Estimates from a network trained on simulations for known or invented materials (not first-principles results).

orthorhombic NdAuPd (Pnma) by ML-r²SCAN => elastic constant (C66) 30.9 GPa
monoclinic Co2NiGeSn2 (Cm) by ML-r²SCAN => lead of parallel spins over the best other order -4 meV per magnetic atom
monoclinic Li2TiSb2Se6 (C2/m) by ML-r2SCAN+rVV10 shifted to the HSE06 gap => direct absorption at 589 nm 34.9 per μm
monoclinic HfSn(TaO4)2 (C2/m) by ML-HSE06 => refractive index 2.17